Calculated results with some random noise added

{"compound": "diamond-cubic Ge", "system": "Bi substituting for Ge adjacent to In on the Ge sublattice", "method": "approximate HSE06", "complex binding energy with E_F at mid-gap [eV]": 0.35}
{"compound": "rutile GeO2", "space_group": "P42/mnm", "system": "Sb_Ge-Si_Ge pair", "method": "approximate HSE06", "pair binding energy at total charge +1 [eV]": 0.35}